Surrogate-model predictions for possibly hypothetical materials (not first-principles results).

When Sr5Nb4O15 [C2/m] is calculated with ML-HSE, the high-frequency dielectric constant is 4.25.